Surrogate-model predictions

monoclinic HfO2, (N_i–N_O) defect complex
functional: estimated HSE06
binding energy for N_O⁻ + N_i²⁺ → (N_O-N_i)⁺ (energy released on pairing): 1.96 eV

alpha-Al2O3, (Sc_Al–Ga_Al) defect complex
functional: surrogate HSE06
remark: shallow levels aren't counted
(+/0) level relative to the valence band maximum: 0.28 eV

4H-SiC (P63mc), vanadium (V, which isn't a vacancy) on C's site next to Y on C's site
functional: estimated HSE06
remark: shallow levels aren't counted
(−/2−) level relative to the valence band maximum: 3.13 eV

monoclinic ZrO2 (P21/c, no. 14), As_i diffusion, monoclinic, singly positive
functional: ML-HSE06
migration barrier: 2.53 eV